Formula & Symmetry & Case & Theory & Remark & Result \\
\hline
CuSe₂O₅ & Pbcn, No. 60 & 300 K & ML-r2SCAN & - & k_L (no isotope scattering) 2.09 W/mK \\
Rb₃Y₂ScSe₃S₃ & C2/m, No. 12 & - & ML-r2SCAN & - & heat of formation -2.03 eV per atom \\
ZrMo₂O₈ & C2/m, No. 12 & Cl_O center & ML-r2SCAN+rVV10 with HSE06 band edges & further charges may be stable & (1+/0) charge transition level above the VBM 3.37 eV \\
VIr3 on β-Ga2O3(001) & - & - & ML-r2SCAN with HSE06 band edges & this method failed a lab check & electron Schottky barrier 0.59 eV \\
Li2CoO2 & P-3m1 & - & ML-r2SCAN+U+rVV10 & - & electron band mass 12.9 m_e \\
SrWO₄(001) (I4₁/a) covered by LaP(100) (Fm3̄m) & - & - & ML-r2SCAN+rVV10 with HSE06 band edges & - & valence band offset of LaP with respect to SrWO₄ 4.63 eV \\
Mn₂RhPt₉ & P4/mmm, No. 123 & - & ML-r2SCAN, quasi-harmonic to first order & - & mean linear thermal expansion coefficient at 300 K from r2SCAN 9.6 ppm/K \\
non-crystalline Si₀.₈₂La₀.₁₈O₁.₁₈₄N₀.₄₈₄ & - & - & ML-r2SCAN & a learned potential made the glass & formation energy per atom (ΔE_f) -2.45 eV per atom \\